## CsCdC3S3N3 (space group C2/c)
ML-r²SCAN results
effective mass of electrons: 1.9 mₑ

## Si/AlAs<sub>0.75</sub>P<sub>0.25</sub> heterostructure, (001) orientation, at the in-plane lattice constant of Si
ML-HSE06 with spin–orbit coupling results
remark: this method failed a lab check
valence band offset ΔE<sub>v</sub> (positive if lower in AlAs<sub>0.75</sub>P<sub>0.25</sub>): 0.2 eV